| Formula | Space group | Method | n$_{max}$ − n$_{min}$ |
|---|---|---|---|
| Ti$_{3}$Sr$_{4}$O$_{10}$ | I4/mmm | ML-hybrid DFT (HSE06) | 0.022 |
| Ca$_{4}$P$_{2}$Te | I$\bar{4}$2d | ML-r2SCAN and r2SCAN+rVV10 | 0.023 |
| Mn$_{2}$Si$_{3}$ | P$\bar{4}$c2 | ML-hybrid DFT (HSE06) | 0.233 |
| Ga$_{3}$InZrLa$_{2}$O$_{11}$ | Cc | ML-hybrid DFT (HSE06) | 0.038 |
| Ba4TeSe3 | Cmmm | ML-r2SCAN and r2SCAN+rVV10 | 0.001 |
| Ga$_{2}$SrSiO$_{3}$N$_{2}$ | P2$_{1}$2$_{1}$2$_{1}$ | ML-hybrid DFT (HSE06) | 0.030 |
| AlLi$_{3}$I$_{6}$ | P2$_{1}$/c | ML-DFT (r2SCAN) | 0.025 |
| HgK$_{2}$O$_{2}$ | P2$_{1}$/c | ML-DFT (r2SCAN) | 0.209 |
| HfSnN2 | Pna21 | ML-DFT (r2SCAN) | 0.167 |
| Al$_{3}$AgSb$_{2}$Te$_{2}$ | P$\bar{4}$m2 | ML-hybrid DFT (HSE06) | 0.037 |
| In$_{5}$Bi$_{3}$Te$_{12}$ | P$\bar{1}$ | ML-HSE06, of the electrons alone, at long wavelengths | 0.439 |
| Co$_{2}$GeF$_{8}$ | P$\bar{1}$ | ML-r2SCAN+U and HSE06 | 0.026 |
| GaBa$_{2}$HAs$_{4}$O$_{14}$ | C2/c | ML-hybrid DFT (HSE06) | 0.031 |
| C8H12N2O3 | P21 | ML-DFT (r2SCAN) | 0.162 |
| HfMg$_{3}$CaN$_{4}$ | I4$_{1}$/a | ML-r2SCANh, of the electrons alone, at long wavelengths | 0.035 |
| AlGaSe2S | Immm | ML-hybrid DFT (HSE06) | 0.188 |